Neural-network predictions for known or invented materials (not simulated directly):

formula & symmetry & system & method & remark & result \\
\hline
Cu₄₈Zr₅₂ amorphous alloy & - & - & ML-r2SCAN & a learned potential made the glass; the modulus is about 15% above a fully relaxed glass's & Young's modulus of elasticity 77 GPa \\
Cu2BeO4 & I41/amd & - & ML-r2SCAN+U & - & estimated VBM–CBM gap 0.76 eV \\
BeAlAsTe & Aea2 & - & ML-r2SCAN+rVV10 & - & m_e* 0.36 m_e \\
CePt2Sn2 & P4/nmm & (111) surface & ML-r2SCAN & - & specific surface energy 1.04 J/m^2 \\
SrBiO(PO4) & P-1 & at 300 K & ML-r2SCAN & - & κ_L (isotopically pure) 2.46 W/mK \\
SrRh₆GePt₃ & Cmce & - & ML-r2SCAN & - & plasma energy ħω_p 3.25 eV \\
KSi & P4̄3n & - & ML-DD-r2SCANH & - & estimated VBM–CBM gap 2.49 eV \\
Zr₃C & Immm & - & ML-vdW-DF3-opt2 & - & estimated VBM–CBM gap 0.00 eV \\
film of chromium(110) on calcium zirconate (001) & - & - & ML-r2SCAN+rVV10 with HSE06 band edges & - & n-type SBH 1.05 eV \\
PdInTaO₆ & P4₂nm & - & ML-r2SCAN & without LO-TO splitting & highest Γ-point phonon frequency 804 cm-1 \\
Li(NH₃)Br & Cmc2₁ & - & ML-r2SCAN+rVV10 & - & hole effective mass 2.70 m_e \\
film of gold(111) on magnesium fluoride (100) & - & - & ML-r2SCAN+rVV10 & this method failed a lab check & work of separation 0.29 J/m^2 \\
YZr3N5 & P212121 & N vacancy, in the growth that favours it most & ML-r2SCAN with HSE06 band edges & further charges may be stable & formation energy with the Fermi level at midgap -0.53 eV \\
amorphous Lu₂O₃-doped HfO₂ (17 mol% Lu₂O₃) & - & - & ML-r2SCAN+rVV10 & a learned potential made the glass & Young's modulus of elasticity 141 GPa \\
a-SiO₂-GeO₂-B₂O₃-Y₂O₃ (26.4 mol% GeO₂, 5.5 mol% B₂O₃ and 4.4 mol% Y₂O₃, balance SiO₂) & - & - & ML-r2SCAN & a learned potential made the glass & low-frequency dielectric constant 5.08 \\
Sc2CoAs & Amm2 & - & ML-r2SCAN & - & enthalpy of formation -0.83 eV per atom \\
Sr₄ZnO₅ & Pnma & Sc_Zn defect & ML-HSE06 & further charges may be stable & trap level E_t − E_v (0/1−) 4.18 eV \\
PbTa₃(PO₄)₆ & R3 & - & ML-HSE06 & - & ion-clamped dielectric constant 3.19 \\
film of cadmium(0001) on potassium tantalate (110) & - & - & ML-r2SCAN+rVV10 with HSE06 band edges & - & n-type SBH -0.53 eV \\
Lu3O4F & C2 & (20-1) surface, from the bulk band edges & ML-HSE06 & - & E_vac − E_VBM 7.12 eV \\
Ag2CdSnS4 & Pmn21 & Cd on Sn's site & ML-r2SCAN with HSE06 band edges & further charges may be stable & trap level E_t − E_v (0/1−) 0.39 eV \\
Be₀.₈Hf₀.₂O₁.₂ gate dielectric on monolayer tungsten disulfide & - & - & ML-r2SCAN with hybrid band edges & a learned potential made the glass; this method failed a lab check & conduction band offset (barrier for electrons) 2.90 eV \\
C₁₀H₁₁Cl₃Sn₄NiO & P1̄ & - & ML-r2SCAN+rVV10 & - & enthalpy of formation -0.25 eV per atom \\
Ag₅Au₅Zn₂ (100) surface & C2/m & - & ML-r2SCAN & - & vacuum work function 4.53 eV \\
amorphous Ag55Ge45 oxide & - & - & ML-r2SCAN+rVV10 & a learned potential made the glass & volumetric mass density 6.01 g/cm3 \\
film of Al₃Si on hafnium oxide & - & - & ML-r2SCAN & a learned potential made the glass & W_sep (unrelaxed) 2.27 J/m^2 \\
Hf₂Ni on gallium nitride (101̄0) & - & - & ML-r2SCAN with HSE06 band edges & this method failed a lab check & n-type SBH 0.61 eV \\
Cd₂Zn₂TeS₃ (100) surface & C2 & - & ML-r2SCAN+rVV10 & - & specific surface energy 0.56 J/m^2 \\
Ca₂YFe₃O₈ & P4/mmm & - & ML-r2SCAN+U and HSE06 & - & ε_s 23.3 \\
BaBi₂Se₄ (100) surface & Pnma & - & ML-r2SCAN & - & E_vac − E_VBM 4.74 eV \\
MgSe & P6₃/mmc & Oᵢ defect & an ML model of the study of a defect (r2SCAN, against HSE06's band edges) & further charges may be stable & formation energy of the defect with the Fermi level at mid-gap, under growth conditions that favour it 2.31 eV \\
CaNd₂B₁₀O₁₉ & C2 & interstitial Ca (Caᵢ) diffusion, ion charge: 2, path: the easiest & ML-r2SCAN on a learned potential's paths & - & migration barrier 2.05 eV \\